Surrogate-model predictions

α-Al2O3, complex of C at an O site and a Cu atom at an interstitial site
functional: ML-HSE06
fixed-charge binding energy for C_O(+2) + Cu_i(+1) → C_O–Cu_i(+3): 0.5 eV

zinc-blende InP, Si_In substitution paired with an oxygen interstitial
functional: ML-estimated HSE06
binding energy for Si_In(+1) + O_i(0) → Si_In–O_i(+1): 0.45 eV